Output of a DFT surrogate for materials that may not exist (not calculations).

CoNi2H4 (space group P4/mmm) | ML-DFT (r2SCAN) | resistivity ρ at 300 K: 7.4 micro-ohm cm
Li12Y2InN7 (space group P422) | ML-DFT (r2SCAN) | optical permittivity ε_opt: 5.42
Hf2TiSe3S (space group P-6m2), (0001) slab | ML-DFT (r2SCAN) | WF: 4.25 eV
Li2BaGeSe4 (space group I-42m), point defect Y_Ge | ML-r2SCAN+rVV10 with HSE06 band edges (remark: further charges may be stable) | donor level (+1/0) above E_v: 0.40 eV
K2TiSb2S6 (space group C2/m) | ML-DFT (r2SCAN) | m_e*: 4.0 m_e
Gd2HfB4 (space group C2/m), (001) slab | ML-DFT (r2SCAN) | WF: 3.25 eV
Tl4Y3BiS8 (space group R-3m) | ML-r2SCAN+rVV10 (remark: without LO-TO splitting) | highest optical phonon frequency at Γ: 285 cm⁻¹
InPo (space group Pm-3m) | ML-DFT (r2SCAN) (remark: without LO-TO splitting) | highest optical phonon frequency at Γ: 105 cm⁻¹
RbLi2TaO4 (space group I-42m) | ML-DFT (r2SCAN) | hole effective mass m_p*: 4.5 m_e
SrAlO(BO3) (space group Pccn), (110) surface, from the bulk band edges | ML-DFT (r2SCAN) | ionization energy: 7.17 eV
Na2CdSiO4 (space group Pmn21), (010) surface | ML-DFT (r2SCAN) | surface energy σ: 0.46 J m⁻²
amorphous Sb68Si20Ga12 oxide | ML-DFT (r2SCAN) (remark: a learned potential made the glass) | DC dielectric constant: 11.5
Pt3Sn(111) on ReB2(11−20) (rhenium diboride structure) | ML-r2SCAN+rVV10 (remark: this method failed a lab check) | interfacial work of separation: 4.16 J m⁻²
carbon in aluminum at 450 K | ML-DFT (r2SCAN) | grain-boundary segregation free energy ΔG_seg: -0.51 eV
CaAl2Se4 (space group Cccm) | ML-r2SCAN+rVV10 | hole effective mass m_p*: 0.78 m_e
Ba2ScSbO6 (space group R-3), point defect Va_Sc, in the growth that favours it most | ML-r2SCAN with HSE06 band edges (remark: further charges may be stable) | defect formation energy E^f for a mid-gap Fermi level: 0.29 eV
BaSrTaN3 (space group C2/c), (20-1) slab, from the bulk band edges | ML-DFT (r2SCAN) | ionization energy: 2.49 eV
monolayer PtSe2 on ZrC(100) | ML-r2SCAN+rVV10 | rigid work of separation: 0.78 J m⁻²
YN3 (space group P6_3/mmc), (0001) slab | ML-DFT (r2SCAN) | surface energy σ: 0.62 J m⁻²
Ag3Bi2 (space group P-42_1m) | ML-DFT (r2SCAN) | estimated band gap: 0.00 eV
Mg30NiGaO32 (space group P4/mmm) | ML-r2SCAN+U | compression modulus: 167 GPa
monoclinic Ga2O3(100) contacted by Co2Si(100) | ML-r2SCAN+rVV10 with HSE06 band edges (remark: this method failed a lab check) | n-type Schottky barrier height: 0.30 eV
Ti3BBi (space group Cmcm) | ML-DFT (r2SCAN) | orientation-averaged linear expansion coefficient α(300 K): 9.0 ×10⁻⁶ K⁻¹
AlAs1−xPx (x = 0.9375)/AlAs1−xPx (x = 0.6875) interface, pseudomorphic on AlP(001) | ML-HSE06 with spin–orbit coupling (remark: this method failed a lab check) | CBM of AlAs0.3125P0.6875 relative to AlAs0.0625P0.9375: 0.03 eV
β-Ga2O3(100)–Ni3Ge interface | ML-r2SCAN with HSE06 band edges (remark: this method failed a lab check) | n-type Schottky barrier height: 0.45 eV
Cs2SrGeBr6 (space group Fm-3m) | ML-hybrid DFT (HSE06) | estimated band gap: 4.06 eV
Ag2SeI2 (space group P6_3/mmc) | ML-rev-vdW-DF2 | estimated band gap: 0.00 eV
SrBe2N2 (space group P-3m1), (11-21) slab | ML-DFT (r2SCAN) | surface energy σ: 0.60 J m⁻²
RhTa7Nb7ReO40 (space group Cm), (010) surface, from the bulk band edges | ML-DFT (r2SCAN) | ionization energy: 7.59 eV
Rb2LiMo2Cl6F6 (space group P1) | ML-r2SCAN+U+rVV10 | m_e*: 21.7 m_e
Mg4Sc3Mn4BO16 (space group R-3m) | ML-DFT (r2SCAN) | total (electronic + ionic) dielectric constant: 12.1
CsCuThSe3 (space group Cmcm), (221) surface | ML-r2SCAN+rVV10 | surface energy σ: 0.50 J m⁻²